Estimated by a model fitted to DFT

formula & theory & work of separation (WoS) [J/m^2] \\
\hline
HfMo$_2$(100) (Fd-3m)/TaRu(111) (P4/mmm) & surrogate r2SCAN+rVV10 & 5.2 \\
Cu(111) (Fm-3m)/Zr$_5$Te$_4$(110) (I4/m) & surrogate r2SCAN+rVV10 & 1.6 \\
Fe$_2$B(101) (I4/mcm)/TiB$_2$(10-11) (P6/mmm) & surrogate r2SCAN+rVV10 & 4.2 \\
P63/mmc Ta3AlC2(0001) on Cmcm BaPd(111) & surrogate r2SCAN+rVV10 & 2.4 \\